compound & functional & remark & electron injection barrier [eV] \\
\hline
Co(10-10)/PbI₂ monolayer & ML-r²SCAN+rVV10 with HSE06 band edges & this method failed a lab check & -0.10 \\
TiSe₂/BiOCl monolayer & ML-r²SCAN+rVV10 with HSE06 band edges & this method failed a lab check & 0.79 \\
monolayer h-BN on NbC(100) & ML-r²SCAN+rVV10 with HSE06 band edges & this method failed a lab check & 2.13 \\
Ir(100)/ZrSe₂ monolayer & ML-r²SCAN+rVV10 with HSE06 band edges & this method failed a lab check & 0.50 \\
Pt₃Sn(111)/MoSi₂N₄ monolayer & ML-r²SCAN+rVV10 with HSE06 band edges & this method failed a lab check & 0.95 \\
monolayer GeS on Sb(0001) & ML-r²SCAN+rVV10 with HSE06 band edges & this method failed a lab check & 1.16 \\
Sn(100)/MoSi₂N₄ monolayer & ML-r²SCAN+rVV10 with HSE06 band edges & this method failed a lab check & 0.44 \\
Mg(0001)/WSSe monolayer (S side down) & ML-r²SCAN+rVV10 with HSE06 band edges & this method failed a lab check & 0.34 \\
TaS₂/TiS₃ monolayer & ML-r²SCAN+rVV10 with HSE06 band edges & this method failed a lab check & 0.95 \\
monolayer HfSe2 on Al(111) & ML-r²SCAN+rVV10 with HSE06 band edges & this method failed a lab check & 0.21 \\
MoSi₂(110)/PdS₂ monolayer & ML-r²SCAN+rVV10 with HSE06 band edges & this method failed a lab check & 0.67 \\
PdBi₂/MoSe₂ monolayer & ML-r²SCAN+rVV10 with HSE06 band edges & this method failed a lab check & 0.39 \\